Estimates for ideal, clean interfaces

Fm-3m Cs2ZrCl6(100) on P63mc AlN(11-20); ML-predicted r²SCAN+rVV10; W_sep 0.3 J/m^2
P63/mmc CrSb(10-10) on P21/c As2S3(010); ML-predicted r²SCAN+rVV10 (remark: this method failed a lab check: work of separation); W_sep 0.91 J/m^2
Ta(110) coating on WSi-terminated W5Si3(110); ML-predicted r²SCAN+rVV10 (remark: this method has passed no lab check, and failed one on pairs that react); W_sep 5.1 J/m^2
NbC(100) (Fm-3m) on top of Fe3Al2Si4(021) (Cmcm); ML-predicted r²SCAN+rVV10; W_sep 2.76 J/m^2
P63/mcm Ti5Si3(10-10) on P42/mnm V8N(100); ML-predicted r²SCAN+rVV10; W_sep 5.37 J/m^2
TiN(100) (Fm-3m) on top of Tb(10-10) (P63/mmc); ML-predicted r²SCAN+rVV10; W_sep 2.27 J/m^2
Al(110) (Fm-3m) on top of AlGaAs2(112) (P-4m2) [zincblende (110)]; ML-predicted r²SCAN+rVV10 (remark: this method failed a lab check: work of separation); W_sep 1.1 J/m^2
AlInAs2(001) (P-4m2) [zincblende (100)] on top of Rh2S3(100) (Pbcn); ML-predicted r²SCAN+rVV10; W_sep 1.27 J/m^2
Sn(100) on YTaO4(−111) (M′-fergusonite structure); ML-predicted r²SCAN+rVV10 (remark: this method failed a lab check: a work of adhesion's change between two substrates); W_sep 0.4 J/m^2
Pb(001) coating on LiTaO3(11−20); ML-predicted r²SCAN+rVV10 (remark: this method failed a lab check: a work of adhesion's change between two substrates); W_sep 0.45 J/m^2
Ce(001) coating on β-silicon nitride-type Si3N4(10−10); ML-predicted r²SCAN+rVV10 (remark: this method failed its lab check); W_sep 2.56 J/m^2
MgB2(10-10) (P6/mmm) on top of PdAs2(100) (Pa-3); ML-predicted r²SCAN+rVV10; W_sep 1.98 J/m^2
TiN(100) (Fm-3m) on top of CaPtO3(001) (Cmcm); ML-predicted r²SCAN+rVV10 (remark: this method failed a lab check: work of separation); W_sep 1.99 J/m^2
Cd(0001) coating on VB(111); ML-predicted r²SCAN+rVV10 (remark: this method has passed no lab check, and failed one on pairs that react); W_sep 1.92 J/m^2
LaRh(010) (Cmcm) on top of PrCd(110) (Pm-3m); ML-predicted r²SCAN+rVV10; W_sep 1.53 J/m^2
Nd2O3(0001) (P-3m1) on top of LiF(100) (Fm-3m); ML-predicted r²SCAN+rVV10; W_sep 0.55 J/m^2
Ti2AlC(0001) (P63/mmc) on top of Ir2Si(100) (Pnma); ML-predicted r²SCAN+rVV10; W_sep 5.47 J/m^2
VTc(110) (Pm-3m) on top of Bi4Te3(10-14) (R-3m); ML-predicted r²SCAN+rVV10 (remark: this method failed a lab check: work of separation); W_sep 2.6 J/m^2
MoP(10-10) (P-6m2) on top of AlF3(01-12) (R-3c); ML-predicted r²SCAN+rVV10 (remark: this method failed a lab check: work of separation); W_sep 0.28 J/m^2
Nb3B4(001) (Immm) on top of YPd3(100) (Pm-3m); ML-predicted r²SCAN+rVV10; W_sep 4 J/m^2
P63/mmc Tl(10-11) on P63/mmc Ru(0001); ML-predicted r²SCAN+rVV10; W_sep 2.33 J/m^2
P63/mmc MnAs(10-10) on Pnma La2TiO5(001); ML-predicted r²SCAN+rVV10 (remark: this method failed a lab check: work of separation); W_sep 1.34 J/m^2
Fm-3m Ir(111) on Fm-3m AgBr(100); ML-predicted r²SCAN+rVV10 (remark: this method failed a lab check: work of separation); W_sep 1.45 J/m^2
Ag(110) (Fm-3m) on top of NbN(10-10) (P-6m2); ML-predicted r²SCAN+rVV10; W_sep 1.61 J/m^2
YOF(01-12) (R-3m) on top of Ta2O5(111) (C2/c); ML-predicted r²SCAN+rVV10; W_sep 1.68 J/m^2
NbSe2(0001) (P63/mmc) on top of Sc3InN(110) (Pm-3m); ML-predicted r²SCAN+rVV10; W_sep 2.26 J/m^2
TaAs(001) (I41md) on top of CaMg2Bi2(0001) (P-3m1); ML-predicted r²SCAN+rVV10 (remark: this method failed a lab check: work of separation); W_sep 1.92 J/m^2
Pm-3m VTc(111) on R-3m NaInSe2(10-11); ML-predicted r²SCAN+rVV10 (remark: this method failed a lab check: work of separation); W_sep 2.24 J/m^2
VB(010) (Cmcm) on top of Ti2InN(0001) (P63/mmc); ML-predicted r²SCAN+rVV10; W_sep 5.49 J/m^2
NiSb2(110) (Pnnm) on top of ZnSnAs2(110) (I-42d); ML-predicted r²SCAN+rVV10 (remark: this method failed a lab check: work of separation); W_sep 1.29 J/m^2
CuS(0001) (P63/mmc) on top of TiIr3(111) (Pm-3m); ML-predicted r²SCAN+rVV10; W_sep 2.51 J/m^2
InSb(110) (F-43m) on top of Ca3AsN(100) (Pnma); ML-predicted r²SCAN+rVV10; W_sep 1.07 J/m^2